Machine-learning estimates, not calculations

| Formula | Symmetry | System | Functional | Remark | Result |
|---|---|---|---|---|---|
| zinc-blende GaAs | - | 1NN complex of substitutional C on the As site with substitutional Ti on the Ga site | surrogate HSE06 | - | stabilization energy of the pair in C_As(-1) + Ti_Ga(+1) → C_As–Ti_Ga(0) 0.37 eV |
| monoclinic ZrO2 | - | vacancy on the O site next to a V_Zr vacancy | surrogate HSE06 | shallow levels aren't counted | ε(-2/-3) referenced to the valence band edge 4.97 eV |
| α-Al2O3 | R-3c | nearest-neighbour pair of an interstitial Cu atom and the Nb-on-Al substitution | ML-HSE06 | shallow levels aren't counted | +5/+4 charge-state transition energy above the VBM 0.2 eV |
| diamond cubic Si | Fd-3m | Si at an interstitial site as a nearest neighbour of one Li atom in an interstitial position | surrogate HSE06 | shallow levels aren't counted | position of the 0/-1 level above the VBM 0.88 eV |